| compound | space group | functional | average sound velocity [km s⁻¹] |
|---|---|---|---|
| MoPdPt4 | C2/m | ML-r²SCAN | 2.66 |
| Sc4BiC2Sb | P-6m2 | ML-r²SCAN | 3.35 |
| Y3Be7SiW7C15 | I-42d | ML-r²SCAN | 4.85 |
| Mg3Pd3Al | R-3m | ML-r²SCAN | 2.69 |
| La3GaTe6 | Cmc21 | ML-r²SCAN+rVV10 | 1.97 |
| SrCo2O4 | Pnma | ML-r²SCAN | 4.82 |
| NdMn3Si2Rh16 | Cmm2 | ML-r²SCAN | 3.27 |
| CaLaPdCu | Amm2 | ML-r²SCAN | 2.04 |
| Zr15Ge3Sb2 | P63/mmc | ML-r²SCAN | 2.98 |
| Ra6Eu2Zn3Br2F20 | I4/mmm | ML-r²SCAN | 2.32 |
| ErCoTeO6 | P-31c | ML-r²SCAN+U | 3.96 |
| KNi2S2 | I4/mmm | ML-r²SCAN | 2.97 |
| YGa(BO3)2 | R-3 | ML-r²SCAN | 4.62 |
| Sc3Ni2PdSn3 | P-62m | ML-r²SCAN | 3.17 |
| CaY2HfInCo4As7 | I4/m | ML-r²SCAN+rVV10 | 2.91 |
| Cr7Al45 | C2/m | ML-r²SCAN | 5.17 |